# Learned estimates of DFT results (not simulated directly)

When Mo (110) deposited on orthorhombic perovskite-structured LaScO3 (100) is calculated with ML-r2SCAN+rVV10 with HSE06 band edges, the electron Schottky barrier is 1.66 eV.
We ran ML-r2SCAN+rVV10 on amorphous hafnium zirconium aluminum oxide (Zr/(Hf+Zr+Al) = 0.41, Al/(Hf+Zr+Al) = 0.17) (remark: a learned potential made the glass) and found that its formation energy per atom is -3.62 eV/atom.